Properties predicted by machine learning for real and hypothetical materials (not simulated directly)

[ML-r2SCAN+rVV10] Pm-3m FeCo(110) on Fd-3m Si(110): interface dipole potential = 0.1 eV
[ML-r2SCAN+rVV10] BeO(10-10) [P63mc] on top of SnO2(101) [P42/mnm]: interface dipole potential = -0.5 eV
[ML-r2SCAN+rVV10] R-3 MgTiO3(10-14) on Fm-3m CdF2(111), fit 2: interface dipole potential = 0.4 eV
[ML-r2SCAN+rVV10] LaN(100) [Fm-3m] on top of MgF2(100) [P42/mnm]: interface dipole potential = -0.6 eV
[ML-r2SCAN+rVV10] Ba2MgWO6(110) [Fm-3m] on top of Zn2V2O7(110) [C2/m]: interface dipole potential = -0.9 eV
[ML-r2SCAN+rVV10] Nb5Se4(100) [I4/m] on top of SnF3(110) [Fm-3m]: interface dipole potential = -1.0 eV
[ML-r2SCAN+rVV10] SnF4(001) [I4/mmm] on top of AlSb(110) [F-43m]: interface dipole potential = 2.3 eV
[ML-r2SCAN+rVV10] BAs(110) [F-43m] on top of ZnTe(100) [F-43m]: interface dipole potential = 0.2 eV
[ML-r2SCAN+rVV10] As2Se3(010) [P21/c] on top of Cu2HgSiTe4(110) [I-42m]: interface dipole potential = -0.3 eV
[ML-r2SCAN+rVV10] P63/mmc MoSe2(0001) on P63/mmc CuScO2(10-10): interface dipole potential = 0.1 eV
[ML-r2SCAN+rVV10] MgCl2(0001) [P-3m1] on top of AlP(100) [F-43m]: interface dipole potential = -0.6 eV
[ML-r2SCAN+rVV10] HfO2(001) [P42/nmc] on top of SrTa2O6(001) [Pnma]: interface dipole potential = 1.1 eV
[ML-r2SCAN+rVV10] K3As(0001) [P63/mmc] on top of AlAs(110) [F-43m]: interface dipole potential = -2.0 eV
[ML-r2SCAN+rVV10] ZnS(100) [F-43m] on top of ZrO2(11-1) [P21/c]: interface dipole potential = 0.7 eV
[ML-r2SCAN+rVV10] P6/mmm HfB2(11-20) on P63/mmc MoS2(0001), fit 2: interface dipole potential = -0.4 eV
[ML-r2SCAN+rVV10] Im-3m V(110) on F-43m BN(110): interface dipole potential = -0.1 eV
[ML-r2SCAN+rVV10] As2O5(100) [P212121] on top of CaTe(100) [Fm-3m]: interface dipole potential = 1.8 eV
[ML-r2SCAN+rVV10] Cmc21 Si2N2O(100) on F-43m InP(110): interface dipole potential = 3.2 eV
[ML-r2SCAN+rVV10] BeO(11-20) [P63mc] on top of SrO(100) [Fm-3m]: interface dipole potential = 2.3 eV
[ML-r2SCAN+rVV10] LaAlO3(110) [Pm-3m] on top of MgB7(001) [Imma]: interface dipole potential = -1.0 eV
[ML-r2SCAN+rVV10] P3121 Se(10-10) on P2/c ScTaO4(010): interface dipole potential = -0.3 eV
[ML-r2SCAN+rVV10] NbN(10-11) [P-6m2] on top of GaP(110) [F-43m]: interface dipole potential = -1.0 eV
[ML-r2SCAN+rVV10] MgBr2(0001) [P-3m1] on top of BaCu2O2(101) [I41/amd]: interface dipole potential = -0.1 eV
[ML-r2SCAN+rVV10] Co(0001) [P63/mmc] on top of GeS(100) [Pnma]: interface dipole potential = 1.0 eV
[ML-r2SCAN+rVV10] Ge(100) [Fd-3m] on top of BaH2(100) [Pnma]: interface dipole potential = 1.4 eV
[ML-r2SCAN+rVV10] Zr(0001) [P63/mmc] on top of GeO2(100) [P42/mnm], lattice match 2: interface dipole potential = -1.3 eV
[ML-r2SCAN+rVV10] ZrSiO4(100) [I41/amd] on top of ZrO2(100) [Pca21]: interface dipole potential = 0.0 eV
[ML-r2SCAN+rVV10] Pnna BiNbO4(010) on Pbcn AlTaO4(010): interface dipole potential = -1.6 eV
[ML-r2SCAN+rVV10] R-3c GaBO3(10-14) on Fd-3m Si(100): interface dipole potential = -0.1 eV
[ML-r2SCAN+rVV10] LaRhO3(100) [Pnma] on top of Ca2ZnN2(001) [I4/mmm]: interface dipole potential = 2.3 eV
[ML-r2SCAN+rVV10] TmAu(100) [Pm-3m] on top of Ag2BaS2(10-11) [P-3m1], lattice match 2: interface dipole potential = 0.8 eV
[ML-r2SCAN+rVV10] ZnSe(100) [F-43m] on top of Te2O5(100) [P21]: interface dipole potential = -0.9 eV